Machine-learning estimates, not calculations

compound & functional & remark & ideal work of separation [J m-2] \\
\hline
Ti$_2$InN(0001)/BaAl$_2$O$_4$(0001) interface & surrogate r2SCAN+rVV10 & this method failed a lab check: work of separation & 2.5 \\
Pm-3m MgAg(110) on P-3m1 SrMg2Sb2(0001) & surrogate r2SCAN+rVV10 & this method failed a lab check: work of separation & 0.95 \\
Al(100)/BaMoO$_3$(110) interface & surrogate r2SCAN+rVV10 & - & 1.49 \\
HfC(100)/CdUO$_4$(010) interface & surrogate r2SCAN+rVV10 & this method failed a lab check: work of separation & 1.2 \\
TiGe$_2$(111)/Li(100) interface & surrogate r2SCAN+rVV10 & - & 1.85 \\
WSi$_2$(001)/Ni$_2$Si(100) interface & surrogate r2SCAN+rVV10 & - & 4.5 \\
TmAu(100)/LaMg(110) interface & surrogate r2SCAN+rVV10 & - & 2.34 \\
TiAl$_3$(112)/KAuO$_2$(010) interface & surrogate r2SCAN+rVV10 & this method failed a lab check: work of separation & 0.28 \\
MoP(10-10)/CuS$_2$(110) interface & surrogate r2SCAN+rVV10 & - & 0.97 \\
FePt(001)/PtAs$_2$(100) interface & surrogate r2SCAN+rVV10 & this method failed a lab check: work of separation & 3.07 \\
Fm-3m TaC(100) on I-42d AgAlS2(110) & surrogate r2SCAN+rVV10 & this method failed a lab check: work of separation & 0.91 \\
Hf(0001) on Ca-ended CaZrO3(010) (orthorhombic perovskite structure) & surrogate r2SCAN+rVV10 & this method failed a lab check: a work of adhesion's change between two substrates & 1.78 \\
P4/mbm Ta3B2(100) on Pm-3m CsAu(110) & surrogate r2SCAN+rVV10 & this method failed a lab check: work of separation & 1.46 \\
Nb(110)/PtSb(10-10) interface & surrogate r2SCAN+rVV10 & - & 2.97 \\
Pm-3m HoRh(111) on R-3m PdCoO2(0001) & surrogate r2SCAN+rVV10 & - & 4.57 \\
Pm-3n V3Ge(110) on P63/mmc La(0001) & surrogate r2SCAN+rVV10 & - & 3 \\